formula, space group, functional, F_vib(200 K) [meV atom⁻¹]
lithium indium tungstate, "P2/c, monoclinic", ML-r2SCAN, 61.1
CaNp4Sc6O20, P6322, ML-r2SCAN, 52.3
NiGeTe3, "P-31m, trigonal", ML-r²SCAN+rVV10, -7.5
strontium thorate, "Pnma, orthorhombic", ML-r²SCAN+U, 28.6
ScAl3Ti4O12, "R3, rhombohedral", ML-r2SCAN, 71.4
RaZn2Sn2O7, I4/mmm, ML-r2SCAN, 42.6
PmGa3N4, "P3m1, trigonal", ML-r2SCAN, 56.0
SrFeOS, "Cmc21, orthorhombic", ML-r2SCAN, 24.2
Ir3Co, "P4/mmm, tetragonal", ML-r2SCAN, 6.0
Ba2(CN2)F2, "P-3m1, trigonal", ML-r2SCAN, 46.4
palladium tetrafluoride, "Im-3, cubic", ML-r²SCAN+U+rVV10, 46.5
CsRbTe3, Cmc21, ML-r²SCAN+rVV10, -39.9